Machine-learning estimates, not calculations

Calculations on the strontium–tin complex (Sr_{Si}–Sn_{Si}) in alpha-quartz silica with estimated HSE (remark: shallow levels aren't counted) yield a charge-state transition level (-2/-1) referenced to the VBM of 3.48 eV.
Calculations on the potassium–hafnium complex (K_{Ga}–Hf_{In}) in monoclinic InGaZnO4 (IGZO) (space group P2/m, No. 10) (alloy with ordered site occupancy) with estimated HSE yield a binding energy of the complex (isolated defects minus complex) for EF at the VBM of -0.19 eV.
With ML-HSE, we obtain for the manganese–iron complex (Mn_{i}–Fe_{Si}) in sinoite (disilicon dinitride oxide) (remark: shallow levels aren't counted) a charge-state transition level (+1/+2) referenced to the VBM of 0.43 eV.
With ML-predicted HSE, we obtain for the gallium–carbon complex (Ga_{i}–C_{P}) in zinc-blende gallium phosphide (space group F-43m, No. 216) a binding energy of the complex (isolated defects minus complex) for C_{P}⁻¹ + Ga_{i}⁺³ → (C_{P}-Ga_{i})⁺² of 1.55 eV.
With ML-predicted HSE, we obtain for Al on In's site next to interstitial C in bixbyite In2O3 (space group Ia-3) a binding energy of the complex (isolated defects minus complex) for EF at the CBM of 0.72 eV.
With ML-predicted HSE, we obtain for the carbon–arsenic complex (C_{Hf}–As_{O}) in monoclinic hafnium oxide (remark: shallow levels aren't counted) a charge-state transition level (-3/-1) referenced to the VBM of 4.59 eV.
Calculations on carbon diffusing interstitially in monoclinic ZrO2 (zirconia) (space group P21/c, No. 14) (monoclinic, 2+ charge state) with surrogate r²SCAN yield a migration barrier of 1.23 eV.
Calculations on the sulfur–aluminum complex (S_{As}–Al_{Ga}) in CuAu-I ordered InGaAs2 (alloy with ordered site occupancy) with ML-predicted HSE yield a binding energy of the complex (isolated defects minus complex) for EF at the VBM of 0.07 eV.